Surrogate-model predictions

Crystal & Method & Ideal work of separation (W$_{sep}$) [J m⁻²] \\
\hline
ruthenium(0001) (P6$_{3}$/mmc)/titanium(10-11) (P6$_{3}$/mmc) & ML-estimated r2SCAN+rVV10 & 5.5 \\